# Neural-network predictions for materials that may not exist

Task: estimate the ML-HSE06 result for a Ca₃O₂S(10-12) slab in #164 (from the bulk band edges).
Answer: ionization potential 4.8 eV

Task: estimate the ML-r²SCAN result for TiHfLiB₂C₄ in #38.
Answer: bulk modulus 186 GPa